Learned estimates of DFT results for possibly hypothetical materials (not first-principles results).

When the (102) surface of KLaNb2O7 in Amm2 (from the bulk band edges) is calculated with ML-HSE, the ionization potential is 7.03 eV.
When Pm-3m Fe4N(100) on Pm-3m Sr3BiN(100), fit 2 is calculated with ML-r2SCAN+rVV10 with HSE06 band edges (remark: this method failed a lab check), the electron barrier is 0.49 eV.